In0.125Ga0.875As0.1875Sb0.8125/Al0.875Ga0.125As0.1875Sb0.8125 grown on InP(110) by ML-HSE06 with spin–orbit coupling → predicted band gap Eg of the first layer 0.492 eV
ZnSe/AlAs on GaAs0.3125P0.6875(001) by ML-HSE06 with spin–orbit coupling → predicted band gap Eg of the first layer 2.30 eV
ZnS0.5625Te0.4375/In0.375Ga0.625As0.875Sb0.125 on GaAs(001) by ML-HSE06 with spin–orbit coupling → predicted band gap Eg of the first layer 2.18 eV
Al0.875Ga0.125As0.1875P0.6875Sb0.125/Al0.25Ga0.75As on AlAs0.4375P0.5625(001) by ML-HSE06 with spin–orbit coupling → predicted band gap Eg of the first layer 1.71 eV
AlAsSb (93.75% Sb)/In0.625Ga0.375As0.9375P0.0625 grown on InP(001) by ML-HSE06 with spin–orbit coupling → predicted band gap Eg of the first layer 1.13 eV
InGaAs (81.25% In)/InAlSb (87.5% In) grown on In0.75Ga0.25Sb(110) by ML-HSE06 with spin–orbit coupling → predicted band gap Eg of the first layer 0.075 eV
In0.8125Ga0.1875As/GaP0.875Sb0.125 on In0.625Al0.375P(001) by ML-HSE06 with spin–orbit coupling → predicted band gap Eg of the first layer 0.433 eV
GaSb/InPSb (31.25% Sb) grown on In0.75Al0.25As(001) by ML-HSE06 with spin–orbit coupling → predicted band gap Eg of the first layer 0.67 eV
Zn0.25Mg0.75S0.4375Te0.5625/In0.0625Ga0.9375As0.0625Sb0.9375 on In0.125Al0.875Sb(001) by ML-HSE06 with spin–orbit coupling → predicted band gap Eg of the first layer 2.29 eV
In0.875Ga0.125As0.5625Sb0.4375/GaSb grown on GaSb(001) by ML-HSE06 with spin–orbit coupling → predicted band gap Eg of the first layer 0.124 eV
InAlP (62.5% In)/InGaP (31.25% In) grown on InP(001) by ML-HSE06 with spin–orbit coupling → predicted band gap Eg of the first layer 1.90 eV
GaAsP (43.75% P)/In0.5Al0.375Ga0.125As grown on In0.125Ga0.875As(001) by ML-HSE06 with spin–orbit coupling → predicted band gap Eg of the first layer 1.51 eV